Estimates, from a fitted model

# ML-estimated thermal conductivity [W/(m K)]; ML-estimated volume modulus [GPa]
Sb2Te2.78S0.22: 0.93 36
Mg2Zn3Te5: 3.69 44
Co3Ga (Cmcm): 29.6 170
Al0.77B0.23N: 15.9 220
Cd4Be0.8Mg0.2Te5 (I-4): 1.75 44
NbCu3Se0.11S3.89: 3.72 43
Tl2NaI3: 0.283 16
CrHS2: 4.22 52
NbPrO4: 2.75 130
Ga0.9Sc0.1PO4: 3.21 42
MgZn4Co6Se14: 2.60 78
In3ErCa4O10: 2.18 130
HgAs: 1.38 40
Tm0.5TlSb0.5Se2: 0.61 39
Cd2HgS3 (Cmc21): 1.93 59
SnEr2Te3.2Se0.8: 0.78 46